Estimates from a network trained on simulations for materials that may not exist (not calculations):

At the ML-DFT-r2SCAN level, YSc3Pt2 (No. 26) shows a predicted band gap of 0.0 eV.
According to ML-r2SCAN+rVV10, AuSbO2 (No. 5) has an average electron effective mass of 0.6 mₑ.